# A fitted model's guesses for materials that may not exist (not first-principles results)

crystal & space group & theory & hole effective mass [m₀] \\
\hline
C16H13CuIN2P & P-1, #2 & ML-r2SCAN+rVV10 & 11.8 \\
Sc2V3O8 & Cmc21, #36 & ML-DFT (r2SCAN) & 9.5 \\
Ag2Tl2SnS6 & C2/m & ML-DFT (r2SCAN) & 0.59 \\
TaNbZn4O9 & P21, #4 & ML-DFT (r2SCAN) & 3.13 \\
ZnSn3(N2O7)2 & P-421m, #113 & ML-DFT (r2SCAN) & 4.5 \\
Sr2SiS4 & Fddd & ML-r2SCAN+rVV10 & 1.31 \\
CeNpTl2S4 & P-3, #147 & ML-r2SCAN+rVV10 & 16.8 \\
RbBa3Li6P11 & Pmc21, #26 & ML-DFT (r2SCAN) & 1.17 \\
Ge2H5CsN3O4PS & P-1, #2 & ML-r2SCAN+rVV10 & 10.6 \\
BaY2Hf4Se12 & C2/m, #12 & ML-r2SCAN+rVV10 & 0.62 \\
Sr5Ru3O12 & Pnma, #62 & ML-DFT (r2SCAN) & 8.3 \\
Nd6N3Te4Cl & Pnma, #62 & ML-DFT (r2SCAN) & 0.80 \\
Rb2Mn2CrO6 & P1, #1 & ML-r2SCAN+U & 7.0 \\
Sr3Co(SO4)4 & Pm, #6 & ML-DFT (r2SCAN) & 14.9 \\
Pb3PtGe5O14 & P-1, #2 & ML-DFT (r2SCAN) & 5.3 \\
C4H10CoKN2O7 & P2/c & ML-r2SCAN+U+rVV10 & 11.1 \\